Approximate values from a learned model for real and hypothetical materials:

- I-42d AgAlSe2(110) on P63/m AcBr3(11-20): ML-r²SCAN+rVV10 (remark: this method failed a lab check) interface separation energy 0.28 J m-2
- cubic Pt(110)/trigonal BaMg₂As₂(0001): ML-r²SCAN+rVV10 (remark: this method failed a lab check) interface separation energy 2.86 J m-2
- cubic SrZrO₃(110)/tetragonal Ag₂BaGeS₄(001): ML-r²SCAN+rVV10 (remark: this method failed a lab check) interface separation energy 0.75 J m-2
- Pmmn CuTe(001) on P213 RuSi(100): ML-r²SCAN+rVV10 (remark: this method failed a lab check) interface separation energy 1.12 J m-2
- R-3c Al2O3(01-12) on P63/mmc Sc2O2S(0001): ML-r²SCAN+rVV10 (remark: this method failed a lab check) interface separation energy 1.66 J m-2
- tetragonal IrO₂(100)/orthorhombic Cu₃Sn(001): ML-r²SCAN+rVV10 (remark: this method failed a lab check) interface separation energy 2.13 J m-2
- hexagonal Ti₂AlC(0001)/cubic CaS(100), coincidence cell 2: ML-r²SCAN+rVV10 (remark: this method failed a lab check) interface separation energy 1.32 J m-2
- hexagonal Ti₃Al(101̄0)/InSe(0001) [P6₃/mmc]: ML-r²SCAN+rVV10 (remark: this method failed a lab check) interface separation energy 1.98 J m-2
- cubic ScAl₃(110)/orthorhombic Ru₅Si₃(110): ML-r²SCAN+rVV10 (remark: this method failed a lab check) interface separation energy 4.20 J m-2
- tetragonal Cu₂ZnSnSe₄(001)/cubic Cu₂O(110): ML-r²SCAN+rVV10 (remark: this method failed a lab check) interface separation energy 1.33 J m-2
- orthorhombic PrScO₃(100)/orthorhombic Ag₂SiO₃(011): ML-r²SCAN+rVV10 (remark: this method failed a lab check) interface separation energy 1.55 J m-2
- cubic Co(100)/cubic MgPd(110): ML-r²SCAN+rVV10 (remark: this method failed a lab check) interface separation energy 2.92 J m-2
- cubic BN(110)/cubic Na₂S(110): ML-r²SCAN+rVV10 (remark: this method failed a lab check) interface separation energy 0.60 J m-2
- P63mc MgTe(10-10) on Pnma CaH2(011): ML-r²SCAN+rVV10 (remark: this method failed a lab check) interface separation energy 0.83 J m-2
- hexagonal NiSb(0001)/rhombohedral TlErS₂(0001): ML-r²SCAN+rVV10 (remark: this method failed a lab check) interface separation energy 0.78 J m-2
- cubic PrCd(110)/orthorhombic Ir₂Si(100): ML-r²SCAN+rVV10 (remark: this method failed a lab check) interface separation energy 3.85 J m-2
- cubic NiMnSb(100)/cubic Ge(110), coincidence cell 2: ML-r²SCAN+rVV10 (remark: this method failed a lab check) interface separation energy 2.50 J m-2
- hexagonal Ti₂GaN(0001)/rhombohedral NaErS₂(101̄4): ML-r²SCAN+rVV10 (remark: this method failed a lab check) interface separation energy 1.61 J m-2
- cubic Fe(110)/cubic TaC(100): ML-r²SCAN+rVV10 (remark: this method failed a lab check) interface separation energy 3.42 J m-2
- cubic NaBr(100)/cubic YIr₂(100): ML-r²SCAN+rVV10 (remark: this method failed a lab check) interface separation energy 0.84 J m-2
- tetragonal Sr₄P₂O(001)/cubic ZnS(100): ML-r²SCAN+rVV10 (remark: this method failed a lab check) interface separation energy 1.17 J m-2
- cubic Ge(100)/orthorhombic Si₂N₂O(110): ML-r²SCAN+rVV10 (remark: this method failed a lab check) interface separation energy 1.48 J m-2
- tetragonal SnO(001)/rhombohedral RbHoS₂(0001), coincidence cell 2: ML-r²SCAN+rVV10 (remark: this method failed a lab check) interface separation energy 0.18 J m-2
- P42/m La2Pd2O5(110) on Pnma MoGe2(100): ML-r²SCAN+rVV10 (remark: this method failed a lab check) interface separation energy 1.89 J m-2
- F-43m YNiBi(110) on P63/m Si3N4(11-20): ML-r²SCAN+rVV10 (remark: this method failed a lab check) interface separation energy 2.36 J m-2
- P2/c InTaO4(010) on Fm-3m PbS(100): ML-r²SCAN+rVV10 (remark: this method failed a lab check) interface separation energy 0.82 J m-2
- Fm-3m ThGe(100) on P4/mmm CuAu(101): ML-r²SCAN+rVV10 (remark: this method failed a lab check) interface separation energy 2.24 J m-2
- cubic YNiBi(100)/tetragonal InGaAs₂(100) [zincblende (110)]: ML-r²SCAN+rVV10 (remark: this method failed a lab check) interface separation energy 1.45 J m-2
- hexagonal YSi₂(101̄1)/tetragonal Ba₂Nb₅O₉(001): ML-r²SCAN+rVV10 (remark: this method failed a lab check) interface separation energy 1.12 J m-2
- hexagonal MoP(0001)/orthorhombic LaYO₃(110): ML-r²SCAN+rVV10 (remark: this method failed a lab check) interface separation energy 1.83 J m-2
- monoclinic HfO₂(101̄)/rhombohedral BiFeO₃(112̄0): ML-r²SCAN+rVV10 (remark: this method failed a lab check) interface separation energy 2.43 J m-2
- R-3m RbTbSe2(11-20) on Pnma SrSnO3(010): ML-r²SCAN+rVV10 (remark: this method failed a lab check) interface separation energy 1.32 J m-2